# Surrogate-model predictions for known or invented materials

formula, method, remark, result
"I-42d CuInS2(110) on P21/c SrNb2O6(010), fit 2", ML-r2SCAN+rVV10 with HSE06 band edges, -, valence band offset ΔEv (positive if lower in SrNb2O6) 2.84 eV
Sc2Si2O7(010)/FeSi(100) interface, ML-r2SCAN+rVV10 with HSE06 band edges, -, valence band offset ΔEv (positive if lower in FeSi) -3.41 eV
Dy2O3(110)/Bi2GeTe4(0001) interface, ML-r2SCAN+rVV10 with HSE06 band edges, 4f levels left out, valence band offset ΔEv (positive if lower in Bi2GeTe4) -1.32 eV
"K2Te(111)/GaP(100) interface, coincidence cell 2", ML-r2SCAN+rVV10 with HSE06 band edges, -, valence band offset ΔEv (positive if lower in GaP) -0.68 eV
P42/mnm MnF2(110) on Fdd2 PdF4(110), ML-r2SCAN+rVV10 with HSE06 band edges, -, valence band offset ΔEv (positive if lower in PdF4) 0.73 eV
Fm-3m NaF(100) on Fm-3m MgSe(100), ML-r2SCAN+rVV10 with HSE06 band edges, -, valence band offset ΔEv (positive if lower in MgSe) -5.15 eV
Ag2MoO4(110)/InP(110) interface, ML-r2SCAN+rVV10 with HSE06 band edges, -, valence band offset ΔEv (positive if lower in InP) -0.98 eV
MgCl2(0001)/orthorhombic CsPbBr3(010) interface, ML-r2SCAN+rVV10 with HSE06 band edges, -, valence band offset ΔEv (positive if lower in CsPbBr3) -3.30 eV